{"formula": "ZnSe (001) covered by VPd₃", "xc": "ML-r2SCAN with HSE06 band edges", "remark": "this method failed a lab check", "Schottky barrier to the conduction band [eV]": 1.27}